Machine-learning estimates, not calculations

ML-r2SCAN+rVV10 run on iron palladium (101) grown on hexagonal silicon nitride (101̄0) (remark: this method failed a lab check: work of separation) finished: work of separation = 2.5 J/m²